Neural-network predictions

- TaN (10-10) (P-62m) deposited on trigonal SrSb2O6 (10-11): ML-r2SCAN+rVV10 with HSE06 band edges (remark: this method failed a lab check) Schottky barrier Φ_n 0.43 eV